These calculated values have been blurred a little, so none is exact.

This section concerns a Zr-on-In substitution adjacent to a Zn-on-In substitution in bixbyite In2O3 (remark: the host may rearrange around Zn_In(+1)), whose binding energy (positive if they attract) (Zn_In(+1) + Zr_In(+1) → Zn_In–Zr_In(+2)) in approximate HSE is -0.5 eV.
If you need the binding energy (positive if they attract) (v_O(+2) + H_i(+1) → v_O–H_i(+3)) for H at an interstitial site adjacent to a vacancy on the O sublattice in c-In2O3, approximate HSE gives -0.51 eV.
For reference, the approximate HSE binding energy (positive if they attract) (Fermi level at the valence band's top) for Al on Sn's site next to Ta on Sn's site in rutile SnO2 (P42/mnm) is -0.36 eV.
Based on approximate r²SCAN, the binding energy (positive if they attract) (Mg_Ga(-1) + Ga_i(+3) → Mg_Ga–Ga_i(+2)) for a native Ga interstitial adjacent to a Mg-on-Ga substitution in alpha-GaN (remark: Mg_Ga–Ga_i(+2) has rearranged away from the named sites) is estimated at about 3.9 eV.
Approximate HSE puts the binding energy (positive if they attract) (Al_Hf(-1) + C_O(+4) → Al_Hf–C_O(+3)) for Al on Hf's site next to C on O's site in HfZrO4 (Pc, an ordered alloy) (remark: the host may rearrange around C_O(+4)) at about 3.00 eV.
With the approximate HSE functional, the binding energy (positive if they attract) (O_As(+1) + v_As(-1) → O_As–v_As(0)) for a vacancy on the As sublattice adjacent to an O-on-As substitution in zinc-blende GaAs (F-43m, No. 216) (remark: the host may rearrange around O_As–v_As(0); O_As–v_As can rearrange into a lower defect; v_As can rearrange into a lower defect) works out to 1.85 eV.
When an Y-on-Ca substitution adjacent to a La-on-Ca substitution in alpha-CaF2 is treated with approximate HSE, the binding energy (positive if they attract) (La_Ca(+1) + Y_Ca(+1) → La_Ca–Y_Ca(+2)) is -0.5 eV.
The short answer is that the approximate HSE binding energy (positive if they attract) (C_Si(0) + v_Si(-3) → C_Si–v_Si(-3)) for a vacancy on the Si sublattice adjacent to a C-on-Si substitution in quartz (SiO2) (P3221, No. 154) (remark: C_Si–v_Si(-3) may not be converged; C_Si–v_Si can rearrange into a lower defect; v_Si(-3) may not be converged) is about 1.16 eV.
Note that the approximate HSE binding energy (positive if they attract) (Na_Cd(-1) + P_Te(+1) + 2 h⁺ → Na_Cd–P_Te(+2)) for a P-on-Te substitution adjacent to a Na-on-Cd substitution in zinc-blende CdTe (remark: the host may rearrange around Na_Cd–P_Te(+2); the host may rearrange around P_Te(+1)) is about 0.58 eV.
